# Approximate values from a learned model for materials that may not exist

We ran ML-HSE06+SOC on In0.125Al0.875P/Al0.25Ga0.75As0.125Sb0.875 on GaAs(110) (remark: this method failed a lab check) and found that its VBO (first layer relative to the second layer) is -1.81 eV. When IrLu on amorphous HfO2 with 2 O/nm² between them is calculated with ML-DFT-r2SCAN (remark: a learned potential made the glass; this method failed a lab check), the Φm,eff is 3.72 eV. We ran ML-r2SCAN+rVV10 on Pm-3m SrMnO3(100) on I-42d CuGaSe2(101), fit 3 (remark: this method failed a lab check) and found that its work of separation is 1.08 J/m². We ran ML-r2SCAN+rVV10 on the ML PtS2/Ti2CCl2 interface and found that its work of adhesion W_adh for rigid separation is 0.24 J/m². When Pd(111)/YPO4(100) is calculated with ML-r2SCAN+rVV10 (remark: this method failed a lab check), the work of separation is 0.86 J/m². We ran ML-r2SCAN+rVV10 with HSE06 band edges on a NiAl(110) contact to CdP2(010) (remark: this method failed a lab check) and found that its φBn is 1.17 eV. When the WRu2C3(114) surface (space group Cmme) is calculated with ML-RPBE, the N adsorption energy (RPBE) is -0.59 eV. We ran ML-DFT-r2SCAN on a-Al–Y–Hf–O (14.4 at.% Al, 13.3 at.% Y, 10.2 at.% Hf and 62 at.% O) (remark: a learned potential made the glass) and found that its εs is 15.3. When a-SiO2/(Be,Sr)Ox/a-HfO2 (Be:Sr = 75:25 in the interlayer) is calculated with ML-DFT-r2SCAN (remark: a learned potential made the glass; this method failed a lab check; the HfO2 is largely crystalline), the ΔVt is -0.315 V. We ran ML-DFT-PBEsol on the Ni2Ba9P5(121) surface (space group I41/a) and found that its workfunction is 2.20 eV. When aluminum on the germanium site in kesterite-type ZnCu2GeTe4 is calculated with ML-r2SCAN+rVV10 with HSE06 band edges (remark: further charges may be stable), the acceptor level (0/-1) above Ev is 0.02 eV. We ran ML-DFT-r2SCAN on Pt9Rh2Co (space group P4/mmm) and found that its heat of formation is -0.05 eV per atom. When Zr(0001)/MoO2(100) is calculated with ML-r2SCAN+rVV10 (remark: this method failed a lab check), the work of separation is 3.73 J/m². We ran ML-r2SCAN and r2SCAN+rVV10 on AuLi3S4 (space group Cc) and found that its total (electronic + ionic) dielectric constant is 8.9. We ran ML-r2SCAN+rVV10 with HSE06 band edges on P42/mnm Ti2N(111) on Fm-3m BaSe(100) (remark: this method failed a lab check) and found that its φBn is 0.06 eV. We ran ML-r2SCAN with HSE06 band edges on Fe on Li's site in LiBaSb (space group P4/nmm) (remark: further charges may be stable) and found that its acceptor level (0/-1) above Ev is 1.04 eV. We ran ML-DFT-r2SCAN on H15C11N5 (space group P21/c) (remark: without LO-TO splitting) and found that its maximum zone-center phonon frequency (no LO-TO splitting) is 3360 cm-1. We ran ML-r2SCAN+rVV10 on the ML PdSe2/W(110) interface and found that its work of adhesion W_adh for rigid separation is 4.88 J/m². We ran ML-DFT-r2SCAN on La6YIn2 (space group P-3m1) and found that its estimated band gap is 0.00 eV. We ran ML-DFT-r2SCAN on the alpha-AlCaBaF7(100) surface and found that its valence band maximum below the vacuum level is 8.05 eV. We ran ML-r2SCAN+rVV10 on a-Hf–Al–Zr–Ta–O (14.5 at.% Hf, 10.7 at.% Al, 5.9 at.% Zr, 3.5 at.% Ta and 65.5 at.% O) (remark: a learned potential made the glass) and found that its energy of formation from the elements is -3.50 eV per atom. When a-In–Ge–Zn–O (27.3 at.% In, 8.2 at.% Ge, 3.5 at.% Zn and 60.9 at.% O) is calculated with ML-r2SCAN+rVV10 (remark: a learned potential made the glass), the energy of formation from the elements is -1.76 eV per atom. We ran ML-DFT-r2SCAN on Pb2Sn2As3 (space group R-3m) and found that its unscreened plasma frequency is 3.96 eV. We ran ML-DFT-r2SCAN on AlKRb2O3 (space group Cmme) and found that its high-frequency dielectric constant is 2.77.